ML estimates for materials that may not exist.

With ML-HSE06 hybrid DFT, we obtain for MgLi₅KSe₄ [R3m] an estimated bandgap of 3.45 eV. With an ML model of an optimally tuned hybrid with spin-orbit coupling, we obtain for Sn₂Ga₂Al₂Mg₃S₁₂ [Pna2₁] an estimated bandgap of 3.00 eV. Calculations on BeAg2GeTe2S2 [P21/c] with ML-GW (G₀W₀@HSE06) yield an estimated bandgap of 1.63 eV. With ML-HSE06 hybrid DFT, we obtain for Ag₅VP₂O₈S₂ [P2₁/c] an estimated bandgap of 2.19 eV. Calculations on RhLiSiO₄ [Pnma] with ML-HSE06 hybrid DFT yield an estimated bandgap of 3.55 eV. Calculations on magnesium indium oxide [Pccn] with ML-GW (G₀W₀@r2SCAN) yield an estimated bandgap of 3.76 eV. With ML-HSE06 hybrid DFT, we obtain for HfSr₂Se₄ [Pbam] an estimated bandgap of 1.86 eV. Calculations on KSrLa(PS4)2 [P64] with ML-HSE06 hybrid DFT yield an estimated bandgap of 3.36 eV. With ML-HSE06 hybrid DFT, we obtain for ordered VSe₁.₅Te₀.₅ [Pm] an estimated bandgap of 0.00 eV. With ML-HSE06 hybrid DFT, we obtain for Sr2Y2Se5 [P-1] an estimated bandgap of 2.61 eV. Calculations on Ta₃Ag₅O₁₀ [C2/c] with ML-DD-r2SCANH yield an estimated bandgap of 3.29 eV. Calculations on Sr6As3P [P21/c] with ML-HSE06 hybrid DFT yield an estimated bandgap of 1.39 eV.